Surrogate-model predictions

monoclinic HfO2, Cu at an interstitial site immediately neighbouring interstitial Cu; surrogate HSE06; binding energy associated with Cu_i(+2) + Cu_i(+2) → Cu_i–Cu_i(+4) -0.65 eV
Mo, Se_Mo bound to a nearest-neighbour Mo vacancy, bcc; ML-predicted r2SCAN; migration barrier 1.58 eV